Estimates from a network trained on simulations:

Compound  Functional  Remark  Work of separation [J/m²]
RuS2(100)/La4Ti3O12(10-14)  ML-r²SCAN+rVV10  this method failed a lab check  0.98
Ba2BiSbO6(01-12)/FeSe2(101)  ML-r²SCAN+rVV10  this method failed a lab check  0.54
Si(111)/Cu2CdSiTe4(001)  ML-r²SCAN+rVV10  this method failed a lab check  1.24
SrSn(010)/TiO2(112) (I41/amd)  ML-r²SCAN+rVV10  this method failed a lab check  1.08
SiC(100) (F-43m)/FeSe2(010)  ML-r²SCAN+rVV10  this method failed a lab check  2.67
SrS(100)/tetragonal BaTiO3(100), fit 3  ML-r²SCAN+rVV10  this method failed a lab check  0.94
Hf3Si2(100)/Li2PdO2(001)  ML-r²SCAN+rVV10  this method failed a lab check  3.31
P4/mmm MnGa(001) on P-4m2 HgCdTe2(001) [zincblende (100)]  ML-r²SCAN+rVV10  this method failed a lab check  1.59
P-4m2 AlInAs2(100) [zincblende (110)] on I-42d CuBSe2(101), fit 2  ML-r²SCAN+rVV10  this method failed a lab check  0.95
P-6m2 GaSe(0001) on P21/c Ba2TiO4(010), fit 3  ML-r²SCAN+rVV10  this method failed a lab check  0.24
F-43m LiAlSi(110) on P-3m1 SnSe2(0001)  ML-r²SCAN+rVV10  this method failed a lab check  1.06
NbO(100)/HfRu(100)  ML-r²SCAN+rVV10  this method failed a lab check  4.82
F-43m ScPdSb(100) on I-42d CuGaS2(101)  ML-r²SCAN+rVV10  this method failed a lab check  1.11
Al(111)/NaBr(100)  ML-r²SCAN+rVV10  this method failed a lab check  0.27
I41md NbAs(101) on Imma MgB7(010)  ML-r²SCAN+rVV10  this method failed a lab check  2.50
SrHg(110)/monoclinic ZrO2(111)  ML-r²SCAN+rVV10  this method failed a lab check  1.02
MgBr2(0001)/CaNb2O4(100)  ML-r²SCAN+rVV10  this method failed a lab check  0.34
Yb(111)/LuS(100)  ML-r²SCAN+rVV10  this method failed a lab check  1.26
monoclinic Ga2O3(100)/TaTe4(100)  ML-r²SCAN+rVV10  this method failed a lab check  0.31
Ni2Si(001)/K2SnCl6(110), fit 2  ML-r²SCAN+rVV10  this method failed a lab check  0.80
In(001)/BaSnO3(110)  ML-r²SCAN+rVV10  this method failed a lab check  1.07
ScN(100)/MoSe2(0001)  ML-r²SCAN+rVV10  this method failed a lab check  0.53
InAs(111)A/TiS3(001), fit 2  ML-r²SCAN+rVV10  this method failed a lab check  0.38
Fe3O4(100)/InP(100)  ML-r²SCAN+rVV10  this method failed a lab check  1.42
P6/mmm MgB2(10-11) on R-3m SrCeN2(10-14)  ML-r²SCAN+rVV10  this method failed a lab check  1.67
ZrSiS(001)/PbSe(100)  ML-r²SCAN+rVV10  this method failed a lab check  0.41
TeO2(110)/LaAsTe(001)  ML-r²SCAN+rVV10  this method failed a lab check  1.23
Bi2Te3(0001)/Cu2GeTe3(010)  ML-r²SCAN+rVV10  this method failed a lab check  0.24
SrF2(111)/Si(100)  ML-r²SCAN+rVV10  this method failed a lab check  0.57
Rh2P(100)/monoclinic Ga2O3(100)  ML-r²SCAN+rVV10  this method failed a lab check  1.64
Pm-3m SrMg(111) on Cmce Ba5Sb4(100)  ML-r²SCAN+rVV10  this method failed a lab check  1.21
CdZnTe2(100) [zincblende (110)]/Ni3B(011)  ML-r²SCAN+rVV10  this method failed a lab check  2.03